Estimates, from a fitted model

Table. ML-estimated static dielectric constant.
Li₂Mg₄B₄O₁₁, 7.9
sodium lithium arsenide (NaLi₂As), 12.6
PrGa₃B₄O₁₂, 12.2
YZnO3, 13.5
Sr₄Sb₂O₉, 13.9
Ba₂Dy₀.₉In₀.₁NbCe₀.₀₁₈O₆.₀₄, 39.8
barium lanthanum tantalum oxide (Ba₂LaTaO₆), 39.7
barium gallium oxide (Ba₃Ga₂O₆), 14.9